Estimates from a network trained on simulations for materials that may not exist:

Calculations on Nd2SnS (P-42m) with ML-r²SCAN+rVV10 yield a shear modulus G of 35 GPa.
Calculations on zinc-blende BN(100) with a Ni3S2(10-11) overlayer with ML-r²SCAN+rVV10 (remark: this method failed a lab check) yield a work of separation of 1.6 J/m².
With ML-HSE06, we obtain for Ba on Se's site in Ba2ZrSe2S2 (Pnma) (remark: further charges may be stable) an acceptor ionization energy (0/-1) of 2.3 eV.
Calculations on the (10-1) surface plane of Mg3Ga2N4 (C2/c, no. 15) with ML-RPBE yield a DFT-RPBE adsorption energy E_ads of C of 3.4 eV.